{"compound": "SiTaTiOxNy glass (Si:Ta:Ti = 39:33:28, O:N = 60:40)", "method": "an ML model of a learned potential", "density ρ [g/cc]": 5.00}
{"compound": "CaWO4(001) covered by Ti(0001)", "method": "ML-r2SCAN+rVV10", "remark": "this method failed a lab check", "ideal work of separation [J m-2]": 2.75}
{"compound": "P0.46Nb0.33Si0.21O2.395 glass", "method": "ML-r2SCAN with HSE06's shift", "remark": "a learned potential made the glass; this method failed a lab check", "estimated Tauc band gap [eV]": 4.36}
{"compound": "PtRhLa2 (2 1 0)", "space_group": "#11", "method": "ML-r2SCAN meta-GGA", "specific surface energy [J m-2]": 0.91}
{"compound": "AlScN2", "space_group": "#26", "system": "magnesium at the scandium position", "method": "ML-DD-RSH-CAM", "remark": "further charges may be stable", "acceptor ionization energy (-/0) [eV]": 0.89}
{"compound": "Al0.59Si0.31Y0.1O1.655 glass", "method": "ML-r2SCAN meta-GGA", "remark": "a learned potential made the glass", "DC dielectric constant": 7.7}
{"compound": "SiO2/HfO2 (amorphous, oxide dipole layer with Bi/P = 75/25)", "method": "ML-r2SCAN meta-GGA", "remark": "a learned potential made the glass; this method failed a lab check; the HfO2 is largely crystalline", "ΔVth [V]": -0.710}
{"compound": "La(100) (Fm-3m) contact to BaB2Se6(001) (Cmce)", "method": "ML-r2SCAN+rVV10 with HSE06 band edges", "remark": "this method failed a lab check", "ΦBn [eV]": 0.83}
{"compound": "CaOHF", "space_group": "#31", "method": "ML-r2SCAN and HSE06", "ε(0)": 7.2}
{"compound": "MoNiCuO5", "space_group": "#15", "system": "oxygen vacancy", "method": "ML-DD-RSH-CAM", "remark": "further charges may be stable", "trap level Et − Ev (0/+) [eV]": 3.26}
{"compound": "Ca3Pt2O7", "space_group": "Cmc21", "system": "Ca migration by the vacancy mechanism, path: the easiest", "method": "ML-r2SCAN on a learned potential's paths", "activation barrier for hopping [eV]": 1.11}
{"compound": "amorphous Mg0.6Ge0.4O1.4 on monolayer MoS2", "method": "ML-r2SCAN with hybrid band edges", "remark": "a learned potential made the glass; this method failed a lab check", "CBO (Mg0.6Ge0.4O1.4 minus MoS2) [eV]": 1.93}